These calculated values have been blurred a little, so none is exact.

In approximate HSE06, the metastable (+3/+2) defect level above the top of the valence band associated with the complex formed by the oxygen vacancy and gallium-site tin (V_O–Sn_Ga) in IGZO (InGaZnO4) (P2/m, #10, modeled as an ordered alloy) is about 0.9 eV.
With approximate HSE06, the impurity energy in bulk GaP relative to bulk silicon for H as an interstitial at the interface of GaP on Si(001) (1.69×10¹⁴ per cm²) is about 0.3 eV.
With the approximate r2SCAN functional, the interface segregation energy E_seg with respect to bulk Si for Zn replacing Ge or Si at the interface between Si0.5Ge0.5 and the Si(111) substrate (1.95×10¹⁴ cm⁻²) (remark: the alloy is an ordered stand-in) works out to -0.51 eV.
Result for the interface of Ga0.1875In0.8125P with InP0.75As0.25, strained to InP (001), approximate HSE06+SOC level, CBM of the second layer relative to the first layer: -0.44 eV.
